Surrogate-model predictions

{"compound": "diamond-cubic Ge", "space_group": "Fd-3m", "system": "P on Ge's site next to interstitial vanadium (V, which isn't a vacancy)", "method": "ML-predicted HSE", "remark": "shallow levels aren't counted", "(2+/+) CTL above the VBM [eV]": 0.26}
{"compound": "beta-Si3N4", "system": "As substituting for Si paired with Zr on the Si sublattice at nearest-neighbour distance", "method": "estimated HSE06", "remark": "shallow levels aren't counted", "+1/-1 level relative to the VBM [eV]": 3.28}
{"compound": "B1 MgO", "system": "substitutional Zr on the Mg site immediately neighbouring substitutional Li on the Mg site", "method": "ML-HSE06", "remark": "shallow levels aren't counted", "transition level above valence band (+1/0) [eV]": 5.17}
{"compound": "2H-MoS2", "space_group": "P63/mmc", "system": "one Cl atom in an interstitial position paired with Nb substituting for Mo at nearest-neighbour distance", "method": "ML-HSE06", "remark": "shallow levels aren't counted", "0/-1 charge-state transition energy above the VBM [eV]": 1.28}
{"compound": "β-Ga2O3", "system": "Mg substituting for Ga next to the Ca_Ga substitutional defect", "method": "ML-estimated HSE06", "remark": "shallow levels aren't counted", "thermodynamic charge transition level (+1/0) from the valence band [eV]": 0.62}
{"compound": "fluorite CeO2", "system": "N atom at an interstitial site paired with interstitial O", "method": "ML-estimated HSE06", "remark": "shallow levels aren't counted", "+3/+2 ionization level above the VBM [eV]": 1.38}
{"compound": "alpha-quartz SiO2", "space_group": "P3221", "system": "complex of a Ga_Si substitution and tin replacing a silicon atom", "method": "estimated HSE06", "remark": "shallow levels aren't counted", "+1/0 charge-state transition energy above the VBM [eV]": 0.16}
{"compound": "Hf0.5Zr0.5O2 in hafnia's polar orthorhombic form, with Hf and Zr in alternate (001) planes", "system": "C on O's site next to Cd on Zr's site", "method": "estimated HSE06", "remark": "shallow levels aren't counted", "-2/-4 ionization level above the VBM [eV]": 3.64}
{"compound": "corundum (Al2O3)", "system": "interstitial Ni atom and Ga substituting for Al on neighbouring sites", "method": "surrogate HSE06", "remark": "shallow levels aren't counted", "(+1/0) level measured from the valence band maximum [eV]": 4.23}
{"compound": "monoclinic ZrO2", "system": "W substituting for Zr adjacent to Si at a site normally held by Zr", "method": "surrogate HSE06", "remark": "shallow levels aren't counted", "transition level above valence band (+2/+1) [eV]": 3.24}
{"compound": "silicon", "system": "Cr_Si-Sn_Si complex", "method": "surrogate HSE06", "remark": "shallow levels aren't counted", "ε(+1/0) above the valence band maximum [eV]": 0.6}
{"compound": "InGaZnO4", "space_group": "P2/m", "system": "nearest-neighbour configuration of Ge on the Ga sublattice and Zn occupying one Ga site, an ordered alloy", "method": "ML-predicted HSE06", "remark": "shallow levels aren't counted", "ε(+1/0) − E_V [eV]": 0.24}